Estimated by a model fitted to DFT

With ML-r²SCAN+rVV10, we obtain for P4/mbm YB4(100) on I4/mmm MoSi2(101) an interfacial work of separation of 2.42 J m⁻².

With ML-r²SCAN+rVV10, we obtain for a LaPb$_{3}$(100)/Mo(100) stack an interfacial work of separation of 2.85 J m⁻².

Calculations on I4/mcm Mo5Si3(110) on Pm-3n Mo3Ge(100) with ML-r²SCAN+rVV10 yield an interfacial work of separation of 4.04 J m⁻².

Calculations on a Pd$_{4}$S(001)/polar orthorhombic ZrO$_{2}$(100) stack with ML-r²SCAN+rVV10 (remark: this method failed a lab check: work of separation) yield an interfacial work of separation of 1.43 J m⁻².

With ML-r²SCAN+rVV10, we obtain for Fm-3m PbTe(100) on Fm-3m LaP(100) an interfacial work of separation of 0.67 J m⁻².

With ML-r²SCAN+rVV10, we obtain for an AuSn(10-11)/tetragonal YSi$_{2}$(103) stack an interfacial work of separation of 1.5 J m⁻².

With ML-r²SCAN+rVV10, we obtain for P21/c Pb2O3(10-1) on Fm-3m NiO(100) an interfacial work of separation of 1.12 J m⁻².

Calculations on a Ni(111)/RuAs$_{2}$(101) stack with ML-r²SCAN+rVV10 (remark: this method failed a lab check: work of separation) yield an interfacial work of separation of 3.08 J m⁻².

With ML-r²SCAN+rVV10, we obtain for a Cu(110)/TaON(100) stack (remark: this method failed a lab check: work of separation) an interfacial work of separation of 1.29 J m⁻².

Calculations on a Sr$_{3}$Sn$_{2}$O$_{7}$(100)/Cu$_{3}$TaSe$_{4}$(100) stack with ML-r²SCAN+rVV10 yield an interfacial work of separation of 0.92 J m⁻².

Calculations on a MgSb$_{2}$O$_{6}$(001)/RuSi(100) stack with ML-r²SCAN+rVV10 yield an interfacial work of separation of 3.59 J m⁻².

With ML-r²SCAN+rVV10, we obtain for a Ta$_{2}$Ni(110)/MgI$_{2}$(0001) stack (remark: this method failed a lab check: work of separation) an interfacial work of separation of 0.54 J m⁻².

With ML-r²SCAN+rVV10, we obtain for a SrSn(010)/LaPb$_{3}$(110) stack an interfacial work of separation of 1.06 J m⁻².

With ML-r²SCAN+rVV10, we obtain for a TaB(010)/LaCuOS(001) stack (remark: this method failed a lab check: work of separation) an interfacial work of separation of 3.33 J m⁻².

Calculations on a TiO$_{2}$(110) (P4$_{2}$/mnm)/ZnCl$_{2}$(010) stack with ML-r²SCAN+rVV10 yield an interfacial work of separation of 0.71 J m⁻².

With ML-r²SCAN+rVV10, we obtain for a CaS(100)/Sr$_{3}$Sn$_{2}$O$_{7}$(100) stack an interfacial work of separation of 1.5 J m⁻².

With ML-r²SCAN+rVV10, we obtain for a Mo(100)/KInTe$_{2}$(211) stack (remark: this method failed a lab check: work of separation) an interfacial work of separation of 2.23 J m⁻².

Calculations on P-6m2 MoP(10-11) on Cmce Ga(100) with ML-r²SCAN+rVV10 yield an interfacial work of separation of 2.45 J m⁻².

With ML-r²SCAN+rVV10, we obtain for a V$_{6}$Si$_{5}$(011)/Ti$_{5}$Si$_{3}$(10-11) stack an interfacial work of separation of 4.14 J m⁻².

With ML-r²SCAN+rVV10, we obtain for a LaPd$_{3}$(110)/SiO$_{2}$(100) (P4$_{1}$2$_{1}$2) stack (remark: this method failed a lab check: work of separation) an interfacial work of separation of 2.52 J m⁻².

With ML-r²SCAN+rVV10, we obtain for Pd(111) deposited on VSi$_{2}$(11−21) (C40 structure) (remark: this method has passed no lab check, and failed one on pairs that react) an interfacial work of separation of 4.37 J m⁻².

Calculations on a SmSI(0001)/MgBe$_{2}$N$_{2}$(0001) stack with ML-r²SCAN+rVV10 yield an interfacial work of separation of 0.23 J m⁻².

With ML-r²SCAN+rVV10, we obtain for a cubic NbN(100)/Ta$_{2}$Ni(211) stack an interfacial work of separation of 3.3 J m⁻².

Calculations on an Al(110)/Ho(10-10) stack with ML-r²SCAN+rVV10 yield an interfacial work of separation of 2.68 J m⁻².